Machine-learning estimates, not calculations

According to ML-predicted HSE06, the As_O-O_Zr complex in monoclinic ZrO2 (space group P21/c) (remark: shallow levels aren't counted) has a transition level above valence band (-3/-4) of 4.65 eV.

According to ML-estimated HSE06, the As-on-O substitution in the first coordination shell of one W atom in place of a host In atom in bixbyite In2O3 has a binding energy of the complex formed via As_O(+3) + W_In(+3) → As_O–W_In(+6) of -2.19 eV.

At the ML-HSE06 level, C on Si's site next to Ti on C's site in 4H-SiC (space group P63mc) (remark: shallow levels aren't counted) shows a ε(+1/0) above the valence band maximum of 1.18 eV.

According to ML-estimated r2SCAN, mobile interstitial Cl carrying total charge +1 in WS2 (space group P63/mmc) (bulk 2H) has a migration enthalpy of 0.9 eV.

According to estimated r2SCAN, the interstitial Co atom with charge +3 in In0.5Ga0.5As, with In and Ga in alternate (001) planes (the real alloy is mostly random) has a migration energy of 0.81 eV.

According to surrogate HSE06, a complex of an extra, interstitial hydrogen atom and a nickel interstitial in zinc-blende GaP (space group F-43m) (remark: shallow levels aren't counted) has a thermodynamic charge transition level (+1/-1) from the valence band of 1.22 eV.

At the ML-HSE06 level, the N_i defect and P substituting for N side by side in wurtzite AlN (remark: shallow levels aren't counted) shows a transition level above valence band (-1/-3) of 5.06 eV.

According to estimated HSE06, a complex of a vacancy on the C sublattice and substitutional Ag on the C site at nearest-neighbour separation in diamond (C) has an association energy for Ag_C(+1) + v_C(0) → Ag_C–v_C(+1) of 9.29 eV.

According to ML-estimated HSE06, Ge on B's site next to Mg on B's site in bulk hexagonal BN (remark: shallow levels aren't counted) has a 0/-1 thermodynamic level (from VBM) of 4.14 eV.

According to ML-estimated r2SCAN, substitutional W on the Al sublattice diffusing with a Al vacancy [-2] in Al2O3 (corundum) has a kinetic barrier to long-range diffusion of 2.94 eV.

According to surrogate HSE06, the Hf_Ga-Na_Ga pair in wurtzite GaN has a binding energy (positive if they attract) (Fermi level at the valence band's top) of 0.21 eV.

At the ML-predicted HSE06 level, the Mn_i defect adjacent to a single Li atom replacing Hf in polar orthorhombic HfO2 shows an association energy for Li_Hf(-3) + Mn_i(-3) → Li_Hf–Mn_i(-6) of -0.67 eV.